{"compound": "InP0.6875As0.3125/Al0.375In0.625As heterojunction, coherently strained to (001)-oriented InP", "method": "ML-HSE06 + SOC", "remark": "this method failed a lab check", "conduction band offset of the second layer with respect to the first layer [eV]": 0.20}
{"compound": "AlAs0.1875Sb0.8125/Al0.8125Ga0.1875As on In0.175Ga0.825As(001)", "method": "ML-HSE06 + SOC", "remark": "this method failed a lab check", "conduction band offset of the second layer with respect to the first layer [eV]": 0.08}
{"compound": "GaP0.75As0.25/Al0.8125Ga0.1875As0.125P0.875 heterojunction, coherently strained to (001)-oriented GaAs", "method": "ML-HSE06 + SOC", "remark": "this method failed a lab check", "conduction band offset of the second layer with respect to the first layer [eV]": -0.33}
{"compound": "In0.25Ga0.75As0.75Sb0.25/Al0.875In0.125As heterojunction, coherently strained to (001)-oriented GaAs", "method": "ML-HSE06 + SOC", "remark": "this method failed a lab check", "conduction band offset of the second layer with respect to the first layer [eV]": 0.29}
{"compound": "Al0.75Ga0.25As/GaAs on InP(001)", "method": "ML-HSE06 + SOC", "remark": "this method failed a lab check", "conduction band offset of the second layer with respect to the first layer [eV]": -0.45}
{"compound": "Zn0.0625Cd0.9375S0.0625Te0.9375/MgTe0.6875Se0.3125 heterojunction, coherently strained to (110)-oriented CdTe", "method": "ML-HSE06 + SOC", "remark": "this method failed a lab check", "conduction band offset of the second layer with respect to the first layer [eV]": 0.68}
{"compound": "In0.25Ga0.75As0.625P0.375/In0.125Ga0.875As0.8125P0.1875 on GaAs(110)", "method": "ML-HSE06 + SOC", "remark": "this method failed a lab check", "conduction band offset of the second layer with respect to the first layer [eV]": -0.02}
{"compound": "Al0.5Ga0.5As0.9375P0.0625/Al0.9375In0.0625P heterojunction, coherently strained to (110)-oriented AlP", "method": "ML-HSE06 + SOC", "remark": "this method failed a lab check", "conduction band offset of the second layer with respect to the first layer [eV]": -0.19}
{"compound": "AlAs0.4375Sb0.5625/In0.4375Al0.0625Ga0.5As on In0.5Ga0.5As(001)", "method": "ML-HSE06 + SOC", "remark": "this method failed a lab check", "conduction band offset of the second layer with respect to the first layer [eV]": -0.76}
{"compound": "Ga0.1875In0.8125P/AlAs0.3125P0.0625Sb0.625 heterojunction, coherently strained to (001)-oriented GaSb", "method": "ML-HSE06 + SOC", "remark": "this method failed a lab check", "conduction band offset of the second layer with respect to the first layer [eV]": 0.67}
{"compound": "In0.4375Al0.5625As/In0.125Al0.625Ga0.25As0.5Sb0.5 on InP(001)", "method": "ML-HSE06 + SOC", "remark": "this method failed a lab check", "conduction band offset of the second layer with respect to the first layer [eV]": 0.44}
{"compound": "Ga0.75Al0.25As/In0.0625Al0.375Ga0.5625As heterojunction, coherently strained to (001)-oriented GaAs", "method": "ML-HSE06 + SOC", "remark": "this method failed a lab check", "conduction band offset of the second layer with respect to the first layer [eV]": 0.08}